# Machine-learning estimates for possibly hypothetical materials (not first-principles results)

Calculations on a Nb-on-Bi substitution (NbBi) in monoclinic Bi2AgSe3Cl in P21/m with ML-r2SCAN+rVV10 with HSE06 band edges (remark: further charges may be stable) yield a transition level ε(1+/0) measured from the VBM of 0.7 eV.

With ML-DD-RSH-CAM, we obtain for an O vacancy (VO) in orthorhombic Zr2MgO5 in Cmcm (remark: further charges may be stable) a transition level ε(1+/0) measured from the VBM of 5.7 eV.

Calculations on an Al-on-C substitution (AlC) in cubic SiC in F-43m with ML-r2SCAN with HSE06 band edges (remark: further charges may be stable) yield a transition level ε(1+/0) measured from the VBM of 1.4 eV.

Calculations on a Ta-on-Si substitution (TaSi) in monoclinic Zn2Si2As3P in C2 with ML-r2SCAN with HSE06 band edges (remark: further charges may be stable) yield a transition level ε(1+/0) measured from the VBM of 0.6 eV.

Calculations on Cr on As's site in Ba3Si2As4 in C2/c with ML-r2SCAN+rVV10 with HSE06 band edges (remark: further charges may be stable) yield a transition level ε(1+/0) measured from the VBM of 0.5 eV.

Calculations on a F-on-O substitution (FO) in orthorhombic SnCaO3 in Pnma with ML-r2SCAN with HSE06 band edges (remark: further charges may be stable) yield a transition level ε(1+/0) measured from the VBM of 4.2 eV.

With ML-DD-RSH-CAM, we obtain for Te vacancy in La3ONTe2 in C2/m (remark: further charges may be stable) a transition level ε(1+/0) measured from the VBM of 2.3 eV.

With ML-DD-RSH-CAM, we obtain for a P-on-Be antisite defect (PBe) in orthorhombic BeSiP2 in Pna21 (remark: further charges may be stable) a transition level ε(1+/0) measured from the VBM of 1.7 eV.